Estimates for ideal, clean interfaces

estimated r2SCAN+rVV10 gives Fm-3m Al(111) on top of P-3m1 PdTe2(0001) a work of separation per unit area of 1.03 J m-2. estimated r2SCAN+rVV10 gives Cmcm NiB(111) on Cmcm LaRh(001) a work of separation per unit area of 2.74 J m-2. estimated r2SCAN+rVV10 gives Pm-3n Cr3Si(111) on top of Pm-3n Nb3Sn(111) a work of separation per unit area of 4.57 J m-2. estimated r2SCAN+rVV10 gives P6/mmm ScB2(10-11) on top of Pm-3m Ni3Ge(111) a work of separation per unit area of 3.67 J m-2. estimated r2SCAN+rVV10 gives Pm-3m YPd3(110) on top of Fm-3m HfN(100) a work of separation per unit area of 2.91 J m-2. estimated r2SCAN+rVV10 gives P63/mmc Nb2GaC(0001) on top of P63/mcm Ti5Si3(0001) a work of separation per unit area of 4.15 J m-2. estimated r2SCAN+rVV10 gives P-6m2 NbN(10-11) on top of P4/nmm AcOCl(001) (remark: this method failed a lab check: work of separation) a work of separation per unit area of 0.73 J m-2. estimated r2SCAN+rVV10 predicts that I4/mcm Ta5Ge3(101) on top of P63mc ZnO(11-20) (remark: this method failed a lab check: work of separation) has a work of separation per unit area of 2.47 J m-2.